Calculated results with some random noise added

Q: What does approximate r2SCAN give for migration of the Al interstitial in monoclinic hafnium(IV) oxide (3+ charge state)?
A: The migration barrier within the (1 0 0) plane is 2.21 eV.